Predictions of a model fitted to DFT for real and hypothetical materials.

- CuAlSiTe4 in Pc, #7: ML-r2SCAN and r2SCAN+rVV10 static permittivity 10.4